Estimated by a model fitted to DFT

{"formula": "hexagonal Pd2Si(0001) on hexagonal GaN(0001)B", "xc": "surrogate r2SCAN+rVV10", "remark": "this method failed a lab check: work of separation", "W_sep [J/m2]": 2.55}